Q: What does ML-r2SCAN give for LaRu3Ga2 (space group P6/mmm)?
A: The bulk modulus is 156 GPa.

Task: estimate the ML-r2SCAN result for monoclinic Ti2Ta2N3 (space group C2/m).
Answer: bulk modulus 270 GPa

Q: What does ML-r2SCAN+U give for orthorhombic gadolinium scandate?
A: The bulk modulus is 177 GPa.

Task: estimate the ML-r2SCAN result for NaPt3B (space group P6/mmm).
Answer: bulk modulus 165 GPa

Q: What does ML-r2SCAN give for monoclinic TiMoMn2 (space group C2/m)?
A: The bulk modulus is 114 GPa.

Task: estimate the ML-r2SCAN result for ZrNb11Si10 (space group Amm2).
Answer: bulk modulus 197 GPa

Task: estimate the ML-r2SCAN+U result for rhombohedral MgZn2Ru3O8 (space group R-3m).
Answer: bulk modulus 191 GPa

Task: estimate the ML-r2SCAN+U+rVV10 result for Bi3NiO6 (space group P-1).
Answer: bulk modulus 77 GPa

Task: estimate the ML-r2SCAN result for monoclinic TaCuW2O8 (space group P2/c).
Answer: bulk modulus 130 GPa

Q: What does ML-r2SCAN give for triclinic Nd5Hf7Ti7Ge14AsSe19 (space group P1)?
A: The bulk modulus is 88 GPa.

Q: What does ML-r2SCAN+U give for Ra5Fe2MoO10 (space group C2)?
A: The bulk modulus is 95 GPa.

Q: What does ML-r2SCAN+rVV10 give for ZnGa3Sb4 (space group I-42m)?
A: The bulk modulus is 54 GPa.

Q: What does ML-r2SCAN give for rhombohedral ZnZr4S8 (space group R-3m)?
A: The bulk modulus is 51.4 GPa.

Task: estimate the ML-r2SCAN+rVV10 result for CaScBi2 (space group R-3m).
Answer: bulk modulus 48.0 GPa

Q: What does ML-r2SCAN+rVV10 give for rhombohedral Sb16Bi3 (space group R-3m)?
A: The bulk modulus is 39.3 GPa.

Q: What does ML-r2SCAN+rVV10 give for triclinic PH10C4OS2Cl3 (space group P1)?
A: The bulk modulus is 10.2 GPa.